Approximate values from a learned model:

When an ordered NaBa0.5Ca0.5Ta2O6(011) slab [Immm] is calculated with ML-r2SCAN, the specific surface energy is 1.27 J/m^2. We ran ML-r2SCAN on CaZr2O5 [C2] and found that its effective mass of a hole (m*h) is 3.3 mₑ. When Zr-terminated Zr2SnC(0001) with a Hf(0001) overlayer is calculated with ML-r²SCAN+rVV10 (remark: this method failed a lab check), the work of separation (WoS) is 3.91 J/m^2. When Sn on Sb's site in SrCuSbOSe2 [P21/m] is calculated with ML-r²SCAN with HSE06 band edges (remark: further charges may be stable), the (0/-) defect level above the top of the valence band is 0.11 eV.